# Properties predicted by machine learning for materials that may not exist

According to ML-r2SCAN with HSE06's shift, amorphous lanthanum boron silicon oxide (B/(La+B+Si) = 0.36, Si/(La+B+Si) = 0.16) (remark: a learned potential made the glass; this method failed a lab check) has a predicted Tauc band gap of 6.2 eV.
According to an ML model of the study of adsorption in HSE06 (starting from r2SCAN's structures), the (001) facet of Cd$_{2}$Cu$_{4}$RhTi$_{6}$ (#139) has an E$_{ads}$(F) from HSE06 of -0.4 eV.
According to ML-r2SCANh, Ge$_{16}$O$_{48}$PbTi$_{7}$ (#3) has a predicted bandgap of 3.9 eV.
According to ML-r2SCAN+rVV10, InMg$_{2}$PSe$_{2}$ (#156) has a hole effective mass of 1.0 m_e.
According to ML-r2SCAN, CdTb$_{2}$ (#139) has a ΔH$_{f}$ of -0.3 eV per atom.
According to ML-r2SCAN+U, Mg$_{2}$Mn$_{3}$O$_{7}$ (#2) has a compression modulus of 137 GPa.
According to ML-r2SCAN, a neutral missing Os atom in O$_{4}$OsSr$_{2}$ (#14) (Os-rich) has an E$_{form}$ of 1.0 eV.
At the ML-HSE06 + SOC level, InP/MgS0.875Te0.125 on MgS0.1875Se0.8125(001) (remark: this method failed a lab check) shows a valence-band offset (InP minus MgS$_{0.875}$Te$_{0.125}$) of 1.1 eV.
According to ML-r2SCAN+rVV10, Co(0001) in contact with Ta-terminated 211 MAX-type Ta$_{2}$AlC(0001) (remark: this method failed a lab check) has a work of separation of 5.3 J m-2.
According to ML-r2SCAN, Au4Ge3P5 (P1) has a modulus of elasticity in shear of 40 GPa.
At the ML-r2SCAN level, the (001) facet of O$_{3}$RbZr (#12) shows a surface formation energy of 0.3 J m-2.
According to ML-r2SCAN, a solid solution of gallium in ruthenium at a temperature of 600 K has a Gibbs free energy of grain boundary segregation of -0.5 eV.
According to ML-r2SCAN+rVV10, a neutral missing Te atom in AlRbTe$_{2}$ (#140) (Te-rich) has an E$_{form}$ of 3.2 eV.
According to ML-r2SCAN, InNTi$_{4}$ (#63) has a plasma frequency of 2.1 eV.
At the ML-HSE06 + SOC level, In0.1875Ga0.8125As/In0.1875Al0.0625Ga0.75As on InP(001) (remark: this method failed a lab check) shows a valence-band offset (In$_{0.1875}$Ga$_{0.8125}$As minus In$_{0.1875}$Al$_{0.0625}$Ga$_{0.75}$As) of 0.0 eV.
According to ML-r2SCAN+U+rVV10, Cu$_{7}$MoO$_{32}$Ta$_{8}$ (#8) has a predicted bandgap of 0.3 eV.
According to ML-r2SCAN, In$_{3}$Pd$_{5}$Zn (#115) has a ΔH$_{f}$ of -0.6 eV per atom.
At the ML-r2SCAN with HSE06 band edges level, Ni on Cu's site in Cu2ZnGeS4 (I-42m) (in the growth that favours it most) (remark: further charges may be stable) shows a formation energy with the Fermi level at midgap of 0.7 eV.
According to ML-PBEsol, La3Zn6Ag16Bi6Sb2 (P4mm) has a modulus of elasticity in shear of 24 GPa.
At the ML-RPBE level, the (11$\bar{2}$1) facet of Pd$_{5}$Sc$_{3}$ (#189) shows a RPBE adsorption energy of N of -0.5 eV.
According to ML-HSE06 + SOC, In0.8125Ga0.1875As0.6875P0.3125/GaAs0.5625Sb0.4375 on InAs(001) (remark: this method failed a lab check) has a conduction-band offset (GaAs$_{0.5625}$Sb$_{0.4375}$ minus In$_{0.8125}$Ga$_{0.1875}$As$_{0.6875}$P$_{0.3125}$) of 0.3 eV.
According to ML-r2SCAN with HSE06's shift, amorphous As8Se71Te21 (remark: a learned potential made the glass; this method failed a lab check) has a predicted Tauc band gap of 1.0 eV.
At the ML-r2SCAN+rVV10 with HSE06 band edges level, hexagonal NbSe$_{2}$(0001)/hexagonal InGaO$_{3}$(0001) (remark: this method failed a lab check) shows an E$_{c}$ − E$_{F}$ at the interface of 1.1 eV.
According to ML-r2SCAN+rVV10, a-P-As (11 at.% As, balance P) (remark: a learned potential made the glass) has a gravimetric density of 2.8 g cm⁻³.
At the ML-RPBE level, the (0001) facet of Sb$_{6}$Sn$_{5}$ (#164) shows a DFT-RPBE COOH adsorption energy of 0.5 eV.
At the ML-r2SCAN level, CrF$_{6}$Si (#2) (remark: without LO-TO splitting) shows a highest Γ-point phonon frequency of 768 1/cm.
According to ML-r2SCAN, amorphous silicon tantalum germanium oxide (Ta/(Si+Ta+Ge) = 0.37, Ge/(Si+Ta+Ge) = 0.14) (remark: a learned potential made the glass) has a static dielectric constant ε$_{0}$ of 8.
According to ML-r2SCAN+rVV10, cubic Al(100)/Os$_{4}$Ge$_{3}$(001) [Pnma] (remark: this method failed a lab check) has a work of separation of 3.0 J m-2.
At the ML-HSE06 level, a missing C atom in C$_{2}$Zn (#205) (remark: further charges may be stable) shows a (+1/0) charge transition level above the VBM of 1.2 eV.
According to ML-r2SCAN, Ho$_{3}$P$_{4}$Pd$_{4}$ (#107) has a ΔH$_{f}$ of -1.2 eV per atom.
At the ML-r2SCAN with HSE06 band edges level, a Ti interstitial in Hf$_{2}$N$_{6}$OTi$_{3}$ (#110) (in the growth that favours it most) (remark: further charges may be stable) shows a formation energy with the Fermi level at midgap of 0.1 eV.
At the ML-HSE06 level, Ni on Zn's site in ZnAlON (Pmc21) (remark: further charges may be stable) shows an acceptor ionization energy (0/-1) of 3.0 eV.